Machine-learning estimates, not calculations

SiC (F-43m), O migration by the interstitial mechanism, 3C, charge -2
functional: ML-r2SCAN
long-range migration barrier: 2.89 eV